ML estimates for known or invented materials (not calculations)

At the ML-r2SCAN with HSE06 band edges level, Zr2Ga on a Ga2AsSb(110) substrate (remark: this method failed a lab check) shows an electron barrier of 0.02 eV.